Estimates, from a fitted model

For each compound: ML-estimated band gap energy [electronvolts]; ML-estimated Young's modulus [gigapascals]
Be2KLiO3: 6.01, 90
In2Se4Sr: 2.38, 45
Al3KP2S10: 3.46, 33
Al1.2H4C2.8NO: 4.46, 33
Dy2Ti1.8Hf0.2O7: 3.60, 260
KBiSe0.3S1.7: 1.17, 50
CsMn2B3O7: 4.30, 74
SnS0.26Se1.74: 1.27, 48
EuGa2Te3.99Se0.01: 1.18, 39
BiFeISe2: 0.94, 39
Cu0.01Zn2.99BiP3O12: 3.99, 100
Sr2.97LaScZn0.03S6: 2.66, 80
BeH8O8Se: 5.89, 30
Co2.79In0.21O4: 1.44, 200
Gd0.3Nd0.7BeAsO: 1.55, 130
BiKTe2: 0.58, 40
Cd0.04Zn0.96As2 [P21/c]: 1.00, 78
Yb3HgTeP4: 0.70, 90
Pb0.71Ag0.29Se [Fm-3m]: 0.29, 50
K0.7Na0.3Sb2 [C2/m]: 0.73, 24
Sn0.94Ba0.06Br2 [Pnma]: 3.29, 20
Al0.89Ga1.11O3: 5.98, 310
Ge0.1Pb0.9Se0.94S0.06: 0.27, 62
Dy4HfO4Se4: 1.35, 120